ML estimates (not first-principles results)

We ran ML-r2SCAN+U on monoclinic KBa$_{7}$YCu$_{7}$F$_{32}$ (space group P2) and found that its ferromagnetic stabilization energy relative to the lowest competing magnetic order is -9 meV per magnetic atom.
We ran ML-r²SCAN on tetragonal Sc$_{2}$MgHfN (space group P4/mmm) and found that its longitudinal elastic wave velocity (v$_{l}$) is 6.4 km s⁻¹.
When hexagonal Sr$_{6}$Nb$_{6}$Al$_{8}$Zn$_{7}$Sn$_{4}$ (space group P$\bar{6}$2m) is calculated with ML-r²SCAN, the reflectivity at the bottom of the spectral dip is 46 %.
We ran ML-r2SCAN+U shifted to the HSE06 gap on LuMgO₃ (space group Pnma) and found that its E$_{onset}$ (direct absorption, α = 1/μm) is 2.2 eV.